Approximate values from a learned model for possibly hypothetical materials (not calculations)

Compound  Symmetry  Method  Result
La₂Mg₂Co₄B  #139  ML-r²SCAN  lowest plasma frequency ωp 1.73 eV
Zn₂TiON₂  #36  ML-r²SCAN  K 138 GPa